Calculated results with some random noise added

| Compound | Space group | Case | Functional | Remark | Result |
|---|---|---|---|---|---|
| HfO2 | Pca21 | Sc on Hf's site next to Ta on Hf's site | approximate DFT-HSE06 | some electrons of Sc_Hf–Ta_Hf(-4) may be the host's own | charge-state transition level (2−/4−) referenced to the VBM 5.46 eV |
| 4H-SiC | - | oxygen–oxygen defect pair (O<sub>i</sub>–O<sub>i</sub>) | approximate DFT-HSE06 | - | E<sub>bind</sub> (O<sub>i</sub><sup>×</sup> + O<sub>i</sub><sup>×</sup> → (O<sub>i</sub>-O<sub>i</sub>)<sup>×</sup>, energy cost of separating the pair) 0.98 eV |